Surrogate-model predictions

- ZnTe, substitutional Cl on the Te site complexed with substitutional Sr on the Zn site: ML-estimated HSE06 binding energy (energy released on pairing) for neutral defects 0.58 eV
- HfSiO4 [I41/amd], substitutional Be on the Si site complexed with substitutional Mo on the Si site: surrogate HSE06 binding energy (energy released on pairing) for Be_Si⁻² + Mo_Si⁺¹ -> (Be_Si–Mo_Si)⁻¹ 0.87 eV
- monoclinic ZrO2 [P21/c], S on O's site next to W on Zr's site: ML-predicted HSE06 binding energy (energy released on pairing) for S_O⁺⁴ + W_Zr⁺² -> (S_O–W_Zr)⁺⁶ -1.16 eV
- ZnGaInO4 [P2/m], substitutional Al on the Zn site complexed with substitutional Li on the Ga site, an ordered alloy: ML-predicted HSE06 binding energy (energy released on pairing) for Al_Zn⁺¹ + Li_Ga⁻² -> (Al_Zn–Li_Ga)⁻¹ 0.87 eV
- rutile SnO2, substitutional Fe on the Sn site complexed with an interstitial Cr atom: estimated HSE06 binding energy (energy released on pairing) for Fe_Sn⁰ + Cr_i⁺² -> (Fe_Sn–Cr_i)⁺² 0.65 eV
- AlN, substitutional Mg on the Al site complexed with substitutional Mn on the Al site: estimated HSE06 binding energy (energy released on pairing) for Mg_Al⁻¹ + Mn_Al⁰ -> (Mg_Al–Mn_Al)⁻¹ 0.16 eV
- β-Ga2O3, interstitial C atom complexed with an interstitial Na atom: ML-predicted HSE06 binding energy (energy released on pairing) for C_i⁰ + Na_i⁺¹ -> (C_i–Na_i)⁺¹ 0.37 eV
- bixbyite In2O3, substitutional Be on the In site complexed with substitutional Mo on the In site: ML-estimated HSE06 binding energy (energy released on pairing) for neutral defects 2.21 eV